Surrogate-model predictions

Task: estimate the ML-estimated r²SCAN+rVV10 result for Cu(111) on YB-ended YB2(11−21) (aluminium diboride structure) (remark: this method has passed no lab check, and failed one on pairs that react).
Answer: work of separation 2.9 J/m^2

Q: What does ML-estimated r²SCAN+rVV10 give for Ba₂ZnO₃(010)/AlInAs₂(100) [zincblende (110)]?
A: The work of separation is 0.5 J/m^2.